Predictions of a model fitted to DFT for known or invented materials (not calculations):

[ML-r2SCAN, quasi-harmonic to first order] Se6Mg23 (Fm-3m): r2SCAN-calculated average linear thermal expansivity at T = 300 K = 20.9 ppm/K
[ML-DFT (r2SCAN)] largely disordered WNb on amorphous HfO2 (remark: a learned potential made the glass): rigid work of separation = 3.20 J/m^2
[ML-DFT (r2SCAN)] KLiThF₆ (P3̄, trigonal), at 300 kelvin: lattice thermal conductivity κ_l in the absence of isotopic disorder = 1.64 W m⁻¹ K⁻¹
[ML-hybrid DFT (HSE06)] Sr₃In₂Si₃O₁₂ (Ia3̄d, cubic), substitutional magnesium impurity at the indium site (MgIn) (remark: further charges may be stable): E(0/1−) - E_VBM = 0.76 eV
[ML-HSE06 + SOC] GaAs₁₋ₓSbₓ (x = 0.5625)/In₀.₈₇₅Al₀.₁₂₅As₀.₃₇₅P₀.₆₂₅ heterojunction grown on InAs₀.₃₁₂₅P₀.₆₈₇₅(001) (remark: this method failed a lab check): valence band offset ΔE_v (positive if lower in In₀.₈₇₅Al₀.₁₂₅As₀.₃₇₅P₀.₆₂₅) = 0.71 eV
[ML-DFT (r2SCAN)] Hf₁₀SnRu₂Se₂₀ (P1, triclinic): predicted E_gap = 0.37 eV
[ML-r2SCAN+rVV10] CsK2LaBr6 (R3): κ_L (avg., isotopically pure, 300 K, r2SCAN-BTE) = 0.37 W m⁻¹ K⁻¹
[ML-DFT (r2SCAN)] TbReCo (Cmcm, orthorhombic), (110) slab: surface energy per unit area = 1.95 J/m^2
[ML-r2SCAN with HSE06's shift] amorphous (Ta₂O₅)₀.₂₅₇(SnO₂)₀.₄(In₂O₃)₀.₁₇₁(ZnO)₀.₁₇₁ (remark: a learned potential made the glass; this method failed a lab check): predicted optical band gap E_g from the Tauc plot = 3.76 eV
[ML-DFT (r2SCAN)] YInN₂ (Cmcm, orthorhombic), neutral nitrogen vacancy (VN), under nitrogen-rich conditions: formation energy = 1.52 eV
[ML-r2SCAN+rVV10] K₂HgGeSb₂ (P6̄m2, hexagonal), (112̄4) slab: surface energy per unit area = 0.42 J/m^2
[ML-r2SCAN+rVV10] rhombohedral double perovskite Ba₂BiSbO₆(112̄0) covered by rhombohedral NaErS₂(101̄4) (remark: this method failed a lab check): ideal work of separation (W_sep) = 0.80 J/m^2
[ML-r2SCAN+rVV10 with HSE06 band edges] P-6m2 WN(10-10) on I222 Ag2BaSnSe4(010) (remark: this method failed a lab check): Schottky barrier to the conduction band = 0.63 eV
[ML-DFT (r2SCAN)] Ru with Pd in solid solution (500 K): free energy change per solute atom on segregation from the bulk to grain boundaries = -0.39 eV
[ML-DFT (r2SCAN)] amorphous (Y₂O₃)₀.₃₃₁(Al₂O₃)₀.₂₄₄(SiO₂)₀.₄₂₅ (remark: a learned potential made the glass): formation energy E_f = -3.38 eV/atom
[ML-DFT (r2SCAN)] NbMo₂B₄ (Immm, orthorhombic): plasma frequency = 5.98 eV